Surrogate-model predictions

formula, case, theory, remark, E_C − ε(+1/0) [eV]
"hafnon, HfSiO4", niobium atom occupying a silicon site paired with a carbon atom at an interstitial site, ML-predicted HSE06, shallow levels aren't counted, 3.46